ML-r2SCAN meta-GGA gives GdNb2AsOF6 in P1, triclinic a formation enthalpy of -3.1 eV/atom.
ML-r2SCAN+rVV10 with HSE06 band edges gives a vacant P site in phosphoric anhydride (P2O5) in Pmmn, orthorhombic (remark: further charges may be stable) a (−1/0) acceptor level above the valence band of 2.8 eV.
ML-r2SCAN meta-GGA predicts that a neutral O vacancy in Y2Zn6B3O9F9 in Pm (O-rich) has a defect formation enthalpy ΔH_f of 5.2 eV.
ML-r2SCAN+rVV10 with HSE06 band edges gives the Zr(10-10)/ML BiOCl contact (remark: this method failed a lab check) an electron barrier height of 0.2 eV.
ML-HSE06 + spin-orbit coupling gives the interface of Si1−xSnx (x = 0.03125) with Si1−xGex (x = 0.0625), coherently strained to (110)-oriented Si (remark: this method failed a lab check) a band offset VBM(Si0.96875Sn0.03125) − VBM(Si0.9375Ge0.0625) of 0.1 eV.
ML-r2SCAN meta-GGA predicts that the (010) face of YbTa2O6 in Pnma, orthorhombic has a surface energy γ of 1.2 J m-2.
ML-r2SCAN with HSE06's shift predicts that melt-quenched amorphous SnAs (atomic ratio Sn:As = 64:36) (remark: a learned potential made the glass; this method failed a lab check) has a predicted Tauc optical gap of 0.3 eV.
ML-r2SCAN+rVV10 with HSE06 band edges predicts that the P42/mnm CoGa3(100)/R-3 CaSnF6(01-12) contact (remark: this method failed a lab check) has an electron barrier height of 1.2 eV.
ML-r2SCAN+rVV10 with HSE06 band edges predicts that R-3m KLaO2(10-14) with a Fm-3m CaF2(110) overlayer has a band offset VBM(CaF2) − VBM(KLaO2) of -3.5 eV.
ML-r2SCAN+rVV10 gives the (118) face of SrZnAs2 in I4/mmm, tetragonal a surface energy γ of 0.8 J m-2.
ML-r2SCAN meta-GGA gives Sc2Mn4Co3C3 in C2/c, monoclinic a plasma energy ħω_p of 1.4 eV.
ML-r2SCAN with HSE06 band edges predicts that Au2Pb on Si(001), with segregated Cl (remark: this method failed a lab check) has an electron barrier height of 0.6 eV.
ML-r2SCAN meta-GGA gives the (010) surface of Ge4Se3S in Pmn21 (from the bulk band edges) an IP of 4.6 eV.
ML-RPBE gives the (114) face of Hf4Ga5Ge15B8 in I4/mmm, tetragonal a ΔE_C (RPBE) of 2.8 eV.
ML-r2SCAN+rVV10 gives the (001) surface of AuGaI3Br in P1 (from the bulk band edges) an IP of 6.3 eV.
ML-r2SCAN+rVV10 predicts that monolayer α-In2Se3 (tetrahedral In down) on Au(110) has a work of adhesion W_adh for rigid separation of 0.6 J m-2.
ML-r2SCAN+rVV10 gives Sr3Rh4Sb2 in C2/m a formation enthalpy of -0.6 eV/atom.
ML-HSE06 + spin-orbit coupling predicts that the interface of GaAs1−xPx (x = 0.8125) with GaAs, coherently strained to (001)-oriented AlAs0.4375P0.5625 (remark: this method failed a lab check) has a band offset VBM(GaAs0.1875P0.8125) − VBM(GaAs) of -0.4 eV.
ML-HSE06 + spin-orbit coupling predicts that the interface of ZnxCd1−xTe (x = 0.0625) with CdxMg1−xTe (x = 0.5625), coherently strained to (001)-oriented CdTe (remark: this method failed a lab check) has a band offset VBM(Zn0.0625Cd0.9375Te) − VBM(Cd0.5625Mg0.4375Te) of 0.3 eV.
ML-r2SCAN meta-GGA predicts that the (001) face of Ni2Pt3Cu in P4/mmm, tetragonal has an E_vac − E_F of 4.7 eV.
ML-r2SCAN+rVV10 gives glassy GeAsSeS (atomic ratio Ge:As:Se:S = 29:9:57:5) (remark: a learned potential made the glass) a ΔE_f of -0.2 eV/atom.
ML-r2SCAN meta-GGA gives Ca2Y2HfCO2N2 in R3m a m_h* of 0.6 m_0.
ML-r2SCAN meta-GGA gives the (301) face of Sc3Cd in I4/mmm, tetragonal an E_vac − E_F of 3.6 eV.
ML-r2SCAN meta-GGA gives Er2KSe in Cmcm a shear modulus of 17 GPa.
ML-r2SCAN+rVV10 with HSE06 band edges gives Fd-3m Si(110) with a Fm-3m KBr(110) overlayer a band offset VBM(KBr) − VBM(Si) of -3.3 eV.
ML-DD-RSH-CAM gives a substitutional K impurity at the Ra site in Ra3In2O6 in I4/mmm, tetragonal (remark: further charges may be stable) a (−1/0) acceptor level above the valence band of 1.1 eV.
ML-r2SCAN meta-GGA predicts that the (10-14) face of YPtAs in P63/mmc, hexagonal has a *CO adsorption energy ΔE from r2SCAN of -1.7 eV.
ML-r2SCAN meta-GGA gives LaAgCr2O8 in I-4m2 (at 300 K) a k_L (no isotope scattering) of 1.5 W m-1 K-1.
ML-r2SCAN+rVV10 predicts that LaNHCl in R32, rhombohedral has a formation enthalpy of -1.8 eV/atom.
ML-r2SCAN+rVV10 predicts that the Ti2CCl2/ML h-BN contact has a work of adhesion W_adh for rigid separation of 0.3 J m-2.
ML-r2SCAN+rVV10 gives C12H11Br2GeN3 in P21, monoclinic a m_h* of 5 m_0.
ML-HSE06 with spin-orbit coupling where it matters, over all directions predicts that K2AgNbS4 in Fddd, orthorhombic has a CBM effective mass of 2.4 m_0.